Estimated by a model fitted to DFT

crystal	theory	remark	work of separation [J/m²]
Be (10$\bar{1}$0) on top of Tc (0001)	surrogate r2SCAN+rVV10	-	4.79
P63/mmc Mo2GaC(10-12) on I4/mmm Ba2SnO4(001)	surrogate r2SCAN+rVV10	this method failed a lab check: work of separation	1.17
InGaAs$_{2}$ (001) [zincblende (100)] on top of GaAs (100)	surrogate r2SCAN+rVV10	-	1.96
TaSi$_{2}$ (10$\bar{1}$1) on top of CaBr$_{2}$ (100)	surrogate r2SCAN+rVV10	this method failed a lab check: work of separation	0.42